Estimates, from a fitted model

Table. ML-estimated thermal conductivity [W/(cm K)].
ZrSnRu, 0.10
Cs2LiI3, 0.0055
PdP3, 0.10
RbLu(WS4)2, 0.016
Al0.91Ga0.09N, 0.30
RbYF4, 0.025
NdLuO3 (Pnma), 0.024
ZrFeP, 0.09
CuBiSeCl2, 0.008
BaEu2P2 (P-3m1), 0.017
AlCd2AgTe4, 0.011
Ca10P2Ir3O13, 0.020
Co0.1Zn0.9Te, 0.038
Sm3Al5O12, 0.08
Ba2Ca3Bi4, 0.009
CsK5Te3, 0.013
Rb2ZnS8Sn3, 0.009
Ca(CoP2)2, 0.09
In0.2Al0.8As, 0.12
La2Cu (P2_1/c), 0.076
IrSn3, 0.09
Sb2S0.6Se2.4, 0.009
Cd0.7Sr0.3F2, 0.019
Al12Se (R-3m), 0.47